Estimated by a model fitted to DFT

With ML-predicted HSE06, we obtain for the C_i-Cu_i pair in α-Al2O3 (remark: shallow levels aren't counted) a depth of the +2/+1 level below the CBM of 4.87 eV.